{"formula": "Ru(0001) on ZrO2-ended BaZrO3(001) (cubic perovskite structure)", "xc": "ML-r2SCAN+rVV10", "remark": "this method failed a lab check", "work of separation [J/m²]": 1.43}
{"formula": "Bi (elemental bismuth)", "sg": "R-3m", "case": "dilute limit of Si doping", "xc": "ML-r2SCAN+rVV10", "heat of solution from its element [eV]": 1.23}
{"formula": "CaRhF6", "sg": "C2/m", "xc": "ML-DFT-r2SCAN", "mean electron effective mass [electron masses]": 20.0}
{"formula": "Y2PdHf7", "sg": "P4mm", "xc": "ML-DFT-r2SCAN", "plasma frequency [eV]": 2.85}
{"formula": "RbGaP2", "sg": "P21", "case": "(101) surface, from the bulk band edges", "xc": "ML-DFT-HSE06", "ionization potential [eV]": 3.72}
{"formula": "PbHfO3–SrSn0.5Ti0.5O3 heterointerface, (001) orientation, at the in-plane lattice constant of KTa0.5Sb0.5O3", "xc": "an ML model of a dielectric-dependent hybrid+SOC", "remark": "this method failed a lab check", "hole barrier from the first layer into the second [eV]": 1.13}
{"formula": "amorphous MgSiON (33.9 at.% Mg, 15.2 at.% Si, 23.9 at.% O and 27 at.% N)", "xc": "ML-r2SCAN+rVV10", "remark": "a learned potential made the glass", "density [g/cm³]": 2.88}
{"formula": "AlOsO4", "sg": "I41md", "xc": "ML-DFT-r2SCAN", "shear modulus [GPa]": 121}
{"formula": "Rb4Ba2Nb2VCu3Te12", "sg": "C2", "case": "(001)-oriented surface", "xc": "ML-r2SCAN+rVV10", "surface energy [J/m²]": 0.26}
{"formula": "Nb4NiSi", "sg": "I422", "xc": "ML-DFT-r2SCAN", "predicted band gap [eV]": 0.00}
{"formula": "Ba0.5Sr0.5Sn0.25Ti0.75O3/PbHf0.75Ti0.25O3 on KTaO3(001)", "xc": "an ML model of a dielectric-dependent hybrid+SOC", "remark": "this method failed a lab check", "hole barrier from the first layer into the second [eV]": -0.92}
{"formula": "ZnRuGeO4", "sg": "Pnma", "case": "at 300 K", "xc": "ML-r2SCAN+U", "isotopically pure lattice thermal conductivity [W/(m K)]": 5.2}
{"formula": "P4/nmm ThOS(001) on Fm-3m SnF3(100)", "xc": "ML-r2SCAN+rVV10 with HSE06 band edges", "valence offset (film less substrate) [eV]": 1.55}
{"formula": "EuCuH3", "sg": "Pm-3m", "case": "(100)-oriented surface", "xc": "ML-DFT-r2SCAN", "surface energy [J/m²]": 1.05}
{"formula": "Sr4OBr6", "sg": "P63mc", "case": "strontium vacancy diffusion, ion charge: 2, path: the easiest", "xc": "ML-r2SCAN+rVV10 on a learned potential's paths", "migration barrier [eV]": 1.15}
{"formula": "a-Si0.41Mg0.32Ta0.2La0.07O0.87N0.58", "xc": "ML-DFT-r2SCAN", "remark": "a learned potential made the glass", "predicted gap with tail states [eV]": 2.82}
{"formula": "AgCu3In4Se8", "sg": "P1", "xc": "ML-r2SCAN+rVV10", "bulk modulus [GPa]": 62}
{"formula": "SiGe (Ge fraction 0.125)–SiGe (Ge fraction 0.0625) heterointerface, (001) orientation, at the in-plane lattice constant of Si0.75Ge0.25", "xc": "ML-HSE06+SOC", "remark": "this method failed a lab check", "hole barrier from the first layer into the second [eV]": 0.03}
{"formula": "Li4Sr2CaGe2N6", "sg": "C2/m", "case": "(201)-oriented surface", "xc": "ML-DFT-r2SCAN", "surface energy [J/m²]": 0.88}
{"formula": "SnO2", "sg": "P42/mnm", "case": "interstitial Ge", "xc": "an ML model of the study of a defect (r2SCAN, against HSE06's band edges)", "remark": "further charges may be stable", "defect's formation energy in mid-gap, under the growth that favours it [eV]": -0.53}
{"formula": "CuLa2S4", "sg": "Fd-3m", "case": "(311)-oriented surface", "xc": "ML-RPBE", "adsorption energy of O by RPBE [eV]": 0.70}
{"formula": "TaPd2/CdS(0001) metal-semiconductor junction", "xc": "ML-r2SCAN with HSE06 band edges", "remark": "this method failed a lab check", "electron barrier [eV]": -0.02}
{"formula": "Ti2AlC on InGaAs2(110)", "xc": "ML-DFT-r2SCAN", "interface energy [J/m²]": -0.18}
{"formula": "SnZr7O16", "sg": "I-4m2", "xc": "ML-DFT-r2SCAN", "remark": "without LO-TO splitting", "highest zone-center phonon frequency [cm⁻¹]": 714}
{"formula": "2L-CaI2", "xc": "ML-r2SCAN+rVV10", "remark": "this method failed a lab check", "work of separation [J/m²]": 0.163}
{"formula": "K3Mn2Br2Cl5", "sg": "I4/mmm", "xc": "ML-DFT-HSE06", "predicted band gap [eV]": 5.28}
{"formula": "Ba3La2Ti2Nb2O15", "sg": "P-3m1", "case": "(10-11)-oriented surface", "xc": "ML-DFT-r2SCAN", "ionization potential [eV]": 5.47}
{"formula": "Bi4SiSe7", "sg": "P-3m1", "case": "hydrogen interstitial defect (H_i)", "xc": "an ML model of the study of a defect (r2SCAN+rVV10, against HSE06's band edges)", "remark": "further charges may be stable", "defect's formation energy in mid-gap, under the growth that favours it [eV]": 0.83}
{"formula": "Ba0.5Ca0.5TiO3–PbZrO3 heterointerface, (001) orientation, at the in-plane lattice constant of YInO3", "xc": "an ML model of a dielectric-dependent hybrid+SOC", "remark": "this method failed a lab check", "hole barrier from the first layer into the second [eV]": -0.63}
{"formula": "LiTlSnS2", "sg": "C2/m", "xc": "ML-r2SCAN+rVV10", "predicted band gap [eV]": 0.75}
{"formula": "CaMgGe2O6", "sg": "C2/c", "case": "F on O's site, in the growth that favours it most", "xc": "ML-r2SCAN with HSE06 band edges", "remark": "further charges may be stable", "formation energy with Fermi level in mid gap [eV]": 0.28}
{"formula": "Mg3Zn9Ag2", "sg": "Immm", "xc": "ML-DFT-r2SCAN", "plasma frequency [eV]": 6.33}